Machine-learning estimates for real and hypothetical materials (not calculations)

ML-HSE06 + SOC run on Ge–ZnS1−xTex (x = 0.75) heterointerface, pseudomorphic on In0.048Ga0.952As(110) (remark: this method failed a lab check) finished: conduction band offset Ec(ZnS0.25Te0.75) − Ec(Ge) = 0.42 eV
ML-HSE06 + SOC run on In0.5Al0.5As0.875P0.125–Al0.4375Ga0.5625As0.25Sb0.75 heterointerface, pseudomorphic on GaSb(001) (remark: this method failed a lab check) finished: conduction band offset Ec(Al0.4375Ga0.5625As0.25Sb0.75) − Ec(In0.5Al0.5As0.875P0.125) = 0.43 eV
ML-HSE06 + SOC run on GaSb/Al0.25In0.75As0.3125Sb0.6875 on InAs0.5625P0.4375(001) (remark: this method failed a lab check) finished: conduction band offset Ec(Al0.25In0.75As0.3125Sb0.6875) − Ec(GaSb) = -0.29 eV
ML-HSE06 + SOC run on In0.375Ga0.625As0.5625Sb0.4375/ZnSe on GaSb(001) (remark: this method failed a lab check) finished: conduction band offset Ec(ZnSe) − Ec(In0.375Ga0.625As0.5625Sb0.4375) = 0.32 eV